Learned estimates of DFT results for materials that may not exist.

| Compound | Space group | Case | Theory | Remark | Result |
|---|---|---|---|---|---|
| MnP-type RhGe | - | - | ML-r2SCAN meta-GGA | - | αV/3 at 300 K 10 10⁻⁶/K |
| CaMgBeAl2Te2S4 | P2 | - | ML-r2SCAN meta-GGA | - | isotropic average of the lattice thermal conductivity tensor at 300 K without isotopic disorder (phonon Boltzmann equation, r2SCAN meta-GGA) 3.0 W m⁻¹ K⁻¹ |
| In0.875Al0.125As/In0.25Al0.6875Ga0.0625As heterostructure (substrate: In0.4375Al0.5625As0.5P0.5(001)) | - | - | ML-HSE06 + SOC | this method failed a lab check | ΔEc (second layer relative to the first layer) 0.8 eV |
| Pr2ZnGa | P4/mmm | - | ML-r2SCAN meta-GGA | - | enthalpy of formation -0.5 eV/atom |
| amorphous Si48B33N19 at 2.064 g/cm³ | - | - | ML-r²SCAN+rVV10 | a learned potential made the glass | E_form 0.0 eV/atom |
| Mn2Ru3Al6 | I4/mmm | - | ML-r2SCAN meta-GGA | - | plasma frequency ωp 3.1 eV |
| SbNb4Se8 | P321 | - | ML-r²SCAN+rVV10 | - | K0 54 GPa |
| NNi on amorphous SiO2 | - | - | ML-r2SCAN meta-GGA | a learned potential made the glass | unrelaxed Wad 0.6 J/m^2 |
| c-BN(110) covered by Mo2S3 | - | - | ML-r²SCAN with HSE06 band edges | this method failed a lab check | Schottky barrier Φn 3.1 eV |
| ZrFe4 | Pnma | single Fe ↔ Zr site swap, charge: 0 | ML-r2SCAN meta-GGA | - | defect formation energy E_form of a closely spaced antisite pair 1.8 eV |
| Mg3InB2 | P3m1 | - | ML-r2SCAN meta-GGA | - | ρ(300 K) 11 uOhm cm |
| PbCu2(331) | Fd-3m | - | ML-r2SCAN meta-GGA | - | vacuum work function 4.1 eV |